{"formula": "monoclinic U2Tl3In3F14", "sg": "Cm", "xc": "ML-r2SCAN+U shifted to the HSE06 gap", "predicted onset–gap separation (E_onset − E_gap) [eV]": 0.13}
{"formula": "CsAsOBr4", "sg": "C2", "xc": "ML-r2SCAN+rVV10 shifted to the HSE06 gap", "predicted onset–gap separation (E_onset − E_gap) [eV]": 0.20}